Surrogate-model predictions

ML-estimated HSE06 predicts that the In_{Hf}-Y_{Hf} associate in monoclinic HfO2 has a pair binding energy for neutral defects (energy cost of separating the pair) of 1.06 eV.
ML-HSE06 gives the As_{C}-Fe_{C} associate in zinc-blende SiC a pair binding energy for As_{C}^{1+} + Fe_{C}^{0} ⇌ (As_{C}-Fe_{C})^{1+} (energy cost of separating the pair) of 0.05 eV.